Estimated by a model fitted to DFT

film of RbSmSe2(0001) [R-3m] on thulium oxyiodide (001) [P4/nmm]
functional: estimated r2SCAN+rVV10
work of separation: 0.26 J/m²

W-terminated tungsten carbide (0001) with a Pt3Sn(111) overlayer
functional: estimated r2SCAN+rVV10
remark: this method has passed no lab check, and failed one on pairs that react
work of separation: 4.8 J/m²

Pm-3m LaSn3(111) on P42/mnm MoO2(001)
functional: estimated r2SCAN+rVV10
work of separation: 1.42 J/m²

film of selenium(10-10) [P3121] on ceria(110) [Fm-3m]
functional: estimated r2SCAN+rVV10
work of separation: 0.42 J/m²

film of PtAl(111) [P213] on ditungsten carbide (101) [Pbcn]
functional: estimated r2SCAN+rVV10
work of separation: 4.46 J/m²

Fm-3m TaN(100) on Cmcm Nb2B3(111)
functional: estimated r2SCAN+rVV10
work of separation: 3.36 J/m²

film of calcium stannate (01-12) [R-3] on indium nitride (11-20) [P63mc]
functional: estimated r2SCAN+rVV10
work of separation: 2.31 J/m²

film of Pt3Si(11-1) [C2/m] on samarium(0001) [P63/mmc]
functional: estimated r2SCAN+rVV10
work of separation: 3.84 J/m²